The numbers that follow are not calculations or measurements: all are machine-learned estimates of what the specified method would give. Some random noise has been added.

Method: ML-estimated HSE06; property: pair binding energy; structure: substitutional Re on the Ga site adjacent to Fe occupying one In site in InGaZnO4 (remark: all defects neutral); value: 0.56 eV.
The ML-estimated r2SCAN prediction for the energy of segregation (dopant at the optimal interface site minus dopant in the semiconductor) of the Na interstitial at the interface of Si(111) with an overlayer of Li (bcc) (remark: an idealized interface) is about -1.4 eV.
Applied to a defect pair in tetragonal SrTiO3 with the V_Ti defect next to Ga at a site normally held by Sr (remark: all defects neutral), ML-estimated HSE06 gives the pairwise binding energy as 5.96 eV.
The ML-estimated r2SCAN prediction for the segregation energy per dopant atom of As substituting for Si at the interface of Pt2Si (ThH2 type) on SiGe(001) (remark: an idealized interface) is 0.5 eV.
We report the ML-estimated HSE06 pair dissociation energy (energy needed to split the neutral pair into isolated neutral defects) for Re substituting for B as a nearest neighbour of an interstitial O atom in bulk hexagonal BN as 2.8 eV.
At the ML-estimated r2SCAN+rVV10 level, the relaxed work of separation (impurity left on the energetically preferred surface) for an overlayer of TiAl(101) on delafossite-type PtCoO2(01-12) with a sheet density of 1.4e15 H atoms per cm² at the buried interface (remark: this method has passed no lab check, and failed one on pairs that react) is about 1.9 J/m².
ML-estimated HSE06 defect binding energy (pair and separate parts all uncharged, positive means bound) for one In atom in place of a host Sn atom immediately neighbouring the P-on-O substitution in SnO2 (P42/mnm): 0.8 eV.
In ML-estimated HSE06, the defect-pair binding energy (all species neutral, positive for attraction) associated with substitutional Sb and a substitutional Au atom in adjacent positions in the silicon lattice is about 1.3 eV.
